Estimates, from a fitted model

# ML-estimated volume resistivity [μΩ·cm]; ML-estimated volume per atom [Å³]; ML-estimated Debye temperature Θ_D [K]; ML-estimated heat conductivity [W/(cm K)]; ML-estimated shear modulus μ [GPa]
Na1.4Li0.4Mo6S6 130, 19.05, 268, 0.024, 25.3